Estimates for ideal, clean interfaces

cubic V3Sb(111) on cubic LaB6(111) by ML-r2SCAN+rVV10 => work of separation per unit area 3 J/m2
Cu(001) on MoB2(10−14) (rhombohedral MoB2 structure) by ML-r2SCAN+rVV10 (remark: this method has passed no lab check, and failed one on pairs that react) => interface separation energy 3.19 J/m2
rhombohedral MoS2(0001) on trigonal SrSb2O6(11-20) by ML-r2SCAN+rVV10 => work of separation per unit area 0.34 J/m2
orthorhombic Ca3GeO(121) on tetragonal SnO2(100) by ML-r2SCAN+rVV10 => work of separation per unit area 1.94 J/m2
trigonal La2O2Se(0001) on orthorhombic Sr2Si(100) by ML-r2SCAN+rVV10 => work of separation per unit area 0.55 J/m2
monoclinic BaBiO3(001) on hexagonal LiO(0001) by ML-r2SCAN+rVV10 => work of separation per unit area 1.24 J/m2
orthorhombic Ca3SiO(100) on cubic SiGe(110) by ML-r2SCAN+rVV10 => work of separation per unit area 1.68 J/m2
hexagonal Tc(0001) on cubic SrMnO3(111) by ML-r2SCAN+rVV10 (remark: this method failed a lab check: work of separation) => work of separation per unit area 2.99 J/m2
orthorhombic Nb2B3(010) on rhombohedral Mo3Te4(10-11) by ML-r2SCAN+rVV10 => work of separation per unit area 2.3 J/m2
cubic VN(100) on hexagonal NbB2(10-11) by ML-r2SCAN+rVV10 => work of separation per unit area 1.94 J/m2
Pm-3n V3Ge(111) on Ccce AuSn4(001) by ML-r2SCAN+rVV10 => work of separation per unit area 2.88 J/m2
Fm-3m Co2MnSn(100) on Pm-3m LaB6(111) by ML-r2SCAN+rVV10 => work of separation per unit area 3.07 J/m2
rhombohedral Bi2Te3(0001) on cubic AlP(100) by ML-r2SCAN+rVV10 => work of separation per unit area 0.4 J/m2
orthorhombic YGe3(001) on tetragonal Y2BiO2(101) by ML-r2SCAN+rVV10 => work of separation per unit area 1.13 J/m2
orthorhombic ZrGe(110) on cubic ScAl3(100) by ML-r2SCAN+rVV10 => work of separation per unit area 2.14 J/m2
Fd-3m PrPt2(110) on I-43d Th3Sb4(110) by ML-r2SCAN+rVV10 (remark: this method failed a lab check: work of separation) => work of separation per unit area 2.33 J/m2
orthorhombic Ru2Si(010) on hexagonal Ti5Si3(10-11) by ML-r2SCAN+rVV10 => work of separation per unit area 4.55 J/m2
P6/mmm YbSi2(11-20) on I4/mmm In(001) by ML-r2SCAN+rVV10 => work of separation per unit area 1.03 J/m2
TiSi2(010) (Cmcm) on orthorhombic HfSi(210) by ML-r2SCAN+rVV10 => work of separation per unit area 3.13 J/m2
Li(110) on BeO(11−20) (wurtzite structure) by ML-r2SCAN+rVV10 (remark: this method failed a lab check: a work of adhesion's change between two substrates) => interface separation energy 0.76 J/m2
cubic BaF2(110) on tetragonal BaTiO3(210) by ML-r2SCAN+rVV10 => work of separation per unit area 0.95 J/m2
trigonal TiSe2(0001) on trigonal Zr5Te6(10-10) by ML-r2SCAN+rVV10 => work of separation per unit area 0.27 J/m2
tetragonal MnIr(110) on monoclinic MgGeO3(110) by ML-r2SCAN+rVV10 (remark: this method failed a lab check: work of separation) => work of separation per unit area 1.32 J/m2
Pnma SrCaGe(100) on P-3c1 Mg4Nb2O9(0001) by ML-r2SCAN+rVV10 => work of separation per unit area 1.52 J/m2